crystal; space group; functional; result
NaLiCeS₃; P2₁/m, no. 11; ML-r²SCAN with spin–orbit coupling; linear spin-splitting coefficient of the conduction band 0.0000 eV Å
BaPb2Br6; P21/c; ML-HSE06+D3; estimated E_g (direct) 4.21 eV
Sr3Co3Cd; Imm2; ML-r2SCAN; L* value 76.4
Ti₃Zn₂In₃; Cmcm, no. 63; ML-r2SCAN; R at λ = 550 nm 48.1 %
DyPd2Ge2; P4/nmm; ML-r2SCAN; v_m 1.85 km s⁻¹
Pt4CuGa3; Amm2; ML-r²SCAN+rVV10; Fermi-level density of states 0.251 per eV per atom
Cs₂PtO₂; P1̄, no. 2; ML-r²SCAN+rVV10 shifted to the HSE06 gap; photon energy hν at the 10 per micron onset of direct absorption 3.49 eV
CuBr₂; Pbca, no. 61; ML-r2SCAN; conduction-band effective mass along c 15.0 m_0